Task: estimate the ML-r²SCAN+rVV10 with HSE06 band edges result for the SrHCl(001)/Sr2SnS4(010) interface.
Answer: Ev(film) - Ev(substrate) -1.16 eV

Q: What does ML-DFT-r2SCAN give for monoclinic ZnNi3Ge4As [#15]?
A: The shear modulus G is 43.6 GPa.